Output of a DFT surrogate for possibly hypothetical materials (not calculations):

triclinic yttrium tungsten sulfide Y2W2S9 (space group P-1), migration of the Y vacancy, ion charge: 3, path: the easiest / ML-HSE06 on a learned potential's paths / barrier height for migration: 1.3 eV
monoclinic intermetallic Y4FeGa12 (space group C2/m), migration of the Fe vacancy, path: the easiest / ML-r2SCAN on a learned potential's paths / barrier height for migration: 1.8 eV